Surrogate-model predictions

TiAl(110)/Ti(10-11) | estimated r2SCAN+rVV10 | interfacial work of separation 3.93 J/m^2
ZrC(100)/VP(10-10) | estimated r2SCAN+rVV10 | interfacial work of separation 1.91 J/m^2
WC(10-10)/Mo2B(001) | estimated r2SCAN+rVV10 | interfacial work of separation 6.38 J/m^2
R3m Sb2TeSe2(0001) on I41/a BaMoO4(112) | estimated r2SCAN+rVV10 | interfacial work of separation 0.31 J/m^2
Ba2ZnSb2(010)/Cu2HgSiTe4(110) | estimated r2SCAN+rVV10 | interfacial work of separation 0.78 J/m^2
Ir(111)/MgCu2(100) | estimated r2SCAN+rVV10 | interfacial work of separation 3.75 J/m^2
Fe3Al(100)/ScSb(100) | estimated r2SCAN+rVV10 | interfacial work of separation 2.74 J/m^2
Ag(111)/Fe2O3(0001) | estimated r2SCAN+rVV10 (remark: this method failed a lab check: work of separation) | interfacial work of separation 1.47 J/m^2
Pm-3m CuAu3(100) on C2/m CuAl(10-1) | estimated r2SCAN+rVV10 | interfacial work of separation 3.12 J/m^2
ZnSnP2(110)/ErNiSb(110) | estimated r2SCAN+rVV10 | interfacial work of separation 1.74 J/m^2
NbTe2(20-1)/SrZn2P2(0001) | estimated r2SCAN+rVV10 (remark: this method failed a lab check: work of separation) | interfacial work of separation 0.43 J/m^2
Ag2SiO3(001)/RbBr(100) | estimated r2SCAN+rVV10 | interfacial work of separation 0.59 J/m^2
Nb5N6(0001)/Ti2GaC(0001) | estimated r2SCAN+rVV10 | interfacial work of separation 2.22 J/m^2
Hf(10-11)/V2GaC(0001) | estimated r2SCAN+rVV10 | interfacial work of separation 4.41 J/m^2
Nb5Ge3(110)/Ca2Al2O5(010) | estimated r2SCAN+rVV10 (remark: this method failed a lab check: work of separation) | interfacial work of separation 2.29 J/m^2
hexagonal NbN(10-12)/PrMg2(110) | estimated r2SCAN+rVV10 | interfacial work of separation 3.42 J/m^2
Na3Sb(0001)/MgCl2(0001) | estimated r2SCAN+rVV10 | interfacial work of separation 0.23 J/m^2
YVO4(100) (zircon type) with a Pt3Sn(111) overlayer | estimated r2SCAN+rVV10 (remark: this method failed a lab check: a work of adhesion's change between two substrates) | interfacial work of separation 0.63 J/m^2
Nb3Ge(110)/Cu3Al(100) | estimated r2SCAN+rVV10 | interfacial work of separation 3.54 J/m^2
Cd(0001) on Mo-ended MoB2(0001) (rhombohedral MoB2 structure) | estimated r2SCAN+rVV10 (remark: this method has passed no lab check, and failed one on pairs that react) | interfacial work of separation 2.93 J/m^2
Fm-3m CdF2(111) on I41/amd BaCu2O2(100) | estimated r2SCAN+rVV10 | interfacial work of separation 0.82 J/m^2
SiO2(110) [I-42d]/Ba2ZnBi2(010) | estimated r2SCAN+rVV10 | interfacial work of separation 1.76 J/m^2
K2HgO2(001)/NaH(100) | estimated r2SCAN+rVV10 | interfacial work of separation 0.23 J/m^2
P6/mmm FeSn(0001) on Fd-3m Si(111) | estimated r2SCAN+rVV10 (remark: this method failed a lab check: work of separation) | interfacial work of separation 2.41 J/m^2
R-3m LiRhO2(10-14) on I-42d MgSiAs2(001) | estimated r2SCAN+rVV10 | interfacial work of separation 1.75 J/m^2
Rb2PtCl6(111)/TlErS2(0001) | estimated r2SCAN+rVV10 | interfacial work of separation 0.2 J/m^2
Ibam SiS2(110) on Fdd2 Ba3P4(010) | estimated r2SCAN+rVV10 | interfacial work of separation 0.34 J/m^2
MgPd(110)/ZnSiO3(110) | estimated r2SCAN+rVV10 (remark: this method failed a lab check: work of separation) | interfacial work of separation 1.36 J/m^2
YMg(111)/V3Si(110) | estimated r2SCAN+rVV10 | interfacial work of separation 2.98 J/m^2
YMg(100)/ZnSe(110) | estimated r2SCAN+rVV10 (remark: this method failed a lab check: work of separation) | interfacial work of separation 2.03 J/m^2
InVO4(010)/Bi2O2Se(112) | estimated r2SCAN+rVV10 | interfacial work of separation 1.11 J/m^2
ZrSiS(001)/TbMg(100) | estimated r2SCAN+rVV10 | interfacial work of separation 2.02 J/m^2